Estimates for ideal, clean interfaces

I4/mmm Sr2TiO4(001) on P42/mnm GeO2(100) by surrogate r2SCAN+rVV10 -> work of separation per unit area 0.6 J/m2
hexagonal close-packed lutetium(0001) grown on face-centered cubic gold(111) by surrogate r2SCAN+rVV10 -> work of separation per unit area 4 J/m2